Properties predicted by machine learning for materials that may not exist.

Calculations on amorphous ZrO₂ with a GaRu metal gate with ML-r2SCAN (remark: a learned potential made the glass; this method failed a lab check) yield an EWF of 4.03 eV. With ML-r2SCAN+rVV10, we obtain for TaP(103) on a KSmS₂(101̄1) substrate (remark: this method failed a lab check) a work of separation (WoS) of 0.61 J/m2. Calculations on PdScNaSe₂S₈ (C2/m) with ML-r2SCAN yield a static relative permittivity of 14.6. Calculations on a (100) slab of V₂N₃ (vanadium nitride) (Pnma) with ML-RPBE yield an O adsorption energy (RPBE) of 1.31 eV. Calculations on Ho(TeO3)Cl (Pnma) with ML-r2SCAN (remark: 4f levels left out) yield a predicted electronic band gap of 4.55 eV. With ML-r2SCAN, we obtain for a (312) slab of ZnBePo₂ (I4̄2d) (from the bulk band edges) an ionisation energy of 4.80 eV. Calculations on HgZnAs2 (P42/m) with ML-r2SCAN yield an E_form of -0.05 eV per atom. With ML-DD-r2SCANH with spin-orbit coupling, we obtain for BiNbO4 (P32) a predicted electronic band gap of 4.66 eV. Calculations on a neutral missing Mn atom in MnCo₂ intermetallic (P3̄1m) (Mn-rich limit) with ML-r2SCAN yield an energy of formation of 1.90 eV. Calculations on Sn₂Nb₄AgKS₂₀ (P1) with ML-HSEsol yield a static relative permittivity of 8.8. With ML-r2SCAN, we obtain for La₂FeO₄ (lanthanum iron oxide) (Cm) a B0 of 125 GPa. Calculations on Mg₅Zn₄Sn₁₀Ir₆ intermetallic (Pmn2₁) with ML-r2SCAN yield a B0 of 103 GPa. With ML-r2SCAN, we obtain for Al₅Ga₂In₃Sb₈As₂ (P1) (temperature: 300) an average lattice thermal conductivity κL at room temperature without isotope scattering (Boltzmann transport equation, r2SCAN) of 13.2 W/(m K). With ML-HSE06, we obtain for Li incorporated on the Mg sublattice in Mg₂HfO₄ (magnesium hafnium oxide) (C2/m) (remark: further charges may be stable) a transition level ε(0/-) measured from the VBM of 0.78 eV. With ML-r2SCAN+rVV10, we obtain for KDySe₄ (potassium dysprosium selenide) (P2₁/c) (remark: 4f levels left out) a predicted electronic band gap of 0.92 eV. Calculations on the YAlO₃(001)/Rh(001) interface with ML-r2SCAN+rVV10 with HSE06 band edges yield a Schottky barrier to the conduction band of 3.89 eV. Calculations on an IrGe/AlN(0001) stack with ML-r2SCAN yield an interfacial energy σ of 2.04 J/m2. With ML-r2SCAN, we obtain for KSrI₃ (potassium strontium iodide) (R3̄) an average lattice thermal conductivity κL at room temperature without isotope scattering (Boltzmann transport equation, r2SCAN) of 0.50 W/(m K). Calculations on a Hf₃Si₂/CdSe(0001) stack with ML-r2SCAN yield an interfacial energy σ of -0.05 J/m2. Calculations on melt-quenched amorphous Zr₂₂.₁Bi₁₃.₅O₆₄.₄ with ML-r2SCAN (remark: a learned potential made the glass) yield a static relative permittivity εr of 25.5. With ML-r2SCAN+U, we obtain for Ni₈Sr₄S₇O₂₆ (Fmm2) a predicted electronic band gap of 2.65 eV. Calculations on ZrHPO₄ (P2₁/c) with ML-r2SCAN+rVV10 yield a B0 of 91 GPa. With ML-r2SCAN, we obtain for a neutral missing O atom in magnesium manganese silicate (MgMnSiO₄) (Imma) (O-rich limit) an energy of formation of 5.92 eV. With ML-r2SCAN+rVV10 with HSE06 band edges, we obtain for Mg incorporated on the In sublattice in indium(III) phosphide (InP) (P6₃mc) (remark: further charges may be stable) a transition level ε(0/-) measured from the VBM of 0.05 eV. Calculations on melt-quenched amorphous La₃₂.₈Al₇.₂O₆₀ with ML-r2SCAN+rVV10 (remark: a learned potential made the glass) yield an elastic modulus of 82 GPa. With ML-r2SCAN+U and HSE06, we obtain for Po₂MgSeO₆ (R3) a static relative permittivity of 21.9. With ML-r2SCAN+rVV10 with HSE06 band edges, we obtain for an interstitial H atom in TaCu₃Se₃S (R3m) (growth conditions most conducive to defect formation) (remark: further charges may be stable) an E_form (EF at midgap) of 2.12 eV. With ML-r2SCAN, we obtain for La2Y3In3O13 (Pbam) (remark: without LO-TO splitting) a highest optical phonon frequency at Γ of 698 cm^-1. With ML-r2SCAN, we obtain for a-MoTiWB (atomic ratio Mo:Ti:W:B = 63:9:4:24) (remark: a learned potential made the glass) a density ρ of 9.07 g cm⁻³. With ML-r2SCAN+rVV10, we obtain for melt-quenched amorphous MgAgTeSe (atomic ratio Mg:Ag:Te:Se = 27:21:26:26) (remark: a learned potential made the glass) an E_form of -0.58 eV per atom. Calculations on Br on Se's site in ZrOSe (P213) with ML-HSE06 (remark: further charges may be stable) yield a transition level ε(+/0) measured from the VBM of 2.88 eV. Calculations on the Ge/AlAs₀.₄₃₇₅P₀.₅Sb₀.₀₆₂₅ heterojunction (substrate: Si(001)) with ML-HSE06 + spin-orbit coupling (remark: this method failed a lab check) yield an electron barrier from the first layer into the second layer of -0.39 eV.